These calculated values have been blurred a little, so none is exact.

With exchange and correlation described by approximate r2SCAN+rVV10 with HSE06 band edges, the valence band offset Ev(SnS2) − Ev(BN) for monolayer BN stacked on monolayer SnS2 (remark: this method failed a lab check: barrier for holes) is about -0.7 eV.
Question: For monolayer BiOCl stacked on monolayer GaSe (remark: this method failed a lab check: barrier for holes), what is the valence band offset Ev(GaSe) − Ev(BiOCl) in approximate r2SCAN+rVV10 with HSE06 band edges? Answer: about 1.13 eV.
Evaluating the valence band offset Ev(InSe) − Ev(In2Se3-oct) for monolayer In2Se3-oct stacked on monolayer InSe (remark: this method failed a lab check: barrier for holes) with approximate r2SCAN+rVV10 with HSE06 band edges gives about 0.46 eV.
For the valence band offset Ev(antimonene) − Ev(MgAl2S4) for MgAl2S4 on antimonene (remark: this method failed a lab check: barrier for holes), the approximate r2SCAN+rVV10 with HSE06 band edges value is 1.12 eV.
We report the approximate r2SCAN+rVV10 with HSE06 band edges valence band offset Ev(HfS2) − Ev(WTeSe) for WTeSe on HfS2 (remark: this method failed a lab check: barrier for holes) as about -1.6 eV.
For HfSSe on WSi2N4 (remark: this method failed a lab check: barrier for holes), approximate r2SCAN+rVV10 with HSE06 band edges gives the valence band offset Ev(WSi2N4) − Ev(HfSSe) as 0.4 eV.
At the approximate r2SCAN+rVV10 with HSE06 band edges level, the valence band offset Ev(PtSSe) − Ev(PtSeTe) for monolayer PtSeTe stacked on monolayer PtSSe (remark: this method failed a lab check: barrier for holes) is -1.3 eV.
System: SnSb2Te4 on Bi2Te2S (remark: unreliable, as it has next to no gap; this method failed a lab check: barrier for holes); functional: approximate r2SCAN+rVV10 with HSE06 band edges; valence band offset Ev(Bi2Te2S) − Ev(SnSb2Te4): about -0.86 eV.
What does approximate r2SCAN+rVV10 with HSE06 band edges give for the valence band offset Ev(In2Se3-oct) − Ev(CdPSe3) of monolayer CdPSe3 stacked on monolayer In2Se3-oct (remark: this method failed a lab check: barrier for holes)? -0.59 eV.
As for monolayer WSeS stacked on monolayer WSeTe (remark: this method failed a lab check: barrier for holes), the valence band offset Ev(WSeTe) − Ev(WSeS) with approximate r2SCAN+rVV10 with HSE06 band edges comes out at 1.1 eV.
For a system consisting of monolayer Mo0.75W0.25S2 stacked on monolayer SiH (remark: this method failed a lab check: barrier for holes), the approximate r2SCAN+rVV10 with HSE06 band edges valence band offset Ev(SiH) − Ev(Mo0.75W0.25S2) is 0.38 eV.
